| Crystal | Symmetry | Functional | Result |
|---|---|---|---|
| Sr2Au4InNi3 | P-4m2 | ML-r2SCAN | light transmittance τ_v of a 10 nm layer 30.9 % |
| CuGe5Nb3Te16 | Cmc21, #36 | ML-r2SCAN+rVV10 | reflectance at a wavelength of 633 nm 40.5 % |
| C14H32As2NiO18 | P-1 | ML-r2SCAN+rVV10 | cohesive energy of the solid 4.36 eV per atom |
| YHTe | P-6m2 | ML-HSE06 | estimated E_g^SOC 1.86 eV |